Calculated results with some random noise added

approximate DFT-HSE06 predicts that In on Hf's site next to Ti on Hf's site in monoclinic HfO2 (P21/c) has an E_bind ((In_Hf–Ti_Hf)′′ formed from In_Hf′ + Ti_Hf′, isolated defects minus complex) of -0.14 eV.

approximate DFT-HSE06 gives the C_Si–Co_i center in elemental silicon-I an E_bind (neutral pair from neutral constituents, isolated defects minus complex) of 0.08 eV.